Surrogate-model predictions

Se(10-10) on a wurtzite CuI(10-10) substrate; ML-r2SCAN+rVV10; work of separation per unit area 0.26 J m⁻²
TlF3(010) on a KLuS2(10-11) substrate; ML-r2SCAN+rVV10; work of separation per unit area 0.93 J m⁻²
CuAlTe2(110) on a WSe2(0001) substrate; ML-r2SCAN+rVV10; work of separation per unit area 0.21 J m⁻²
Fm-3m PbS(110) on P-4m2 InGaAs2(001) [zincblende (100)]; ML-r2SCAN+rVV10; work of separation per unit area 0.75 J m⁻²
Al(110) on an YPd3(110) substrate; ML-r2SCAN+rVV10; work of separation per unit area 4.33 J m⁻²
Al(001) on NiGe(011) (MnP structure); ML-r2SCAN+rVV10 (remark: this method has passed no lab check, and failed one on pairs that react); interface separation energy 2.04 J m⁻²
Tl(0001)–C-ended WC(0001) interface; ML-r2SCAN+rVV10 (remark: this method has passed no lab check, and failed one on pairs that react); interface separation energy 2.02 J m⁻²
FeNi3(110) on a RuO2(100) substrate; ML-r2SCAN+rVV10; work of separation per unit area 3.15 J m⁻²
HfSi(110) on a rhombohedral LaAlO3(10-14) substrate; ML-r2SCAN+rVV10 (remark: this method failed a lab check: work of separation); work of separation per unit area 1.92 J m⁻²
Pmmn Cu3Al(001) on Fm-3m NiSi2(111); ML-r2SCAN+rVV10; work of separation per unit area 2.48 J m⁻²